Properties predicted by machine learning for known or invented materials:

Calculations on AgYF4 (space group I41/a) with ML-r2SCAN yield an electronic permittivity of 2.63.